# Properties predicted by machine learning for materials that may not exist

ML-DFT (r2SCAN) run on Ca8Pt2Zn (space group Cm) finished: bulk modulus = 28.5 GPa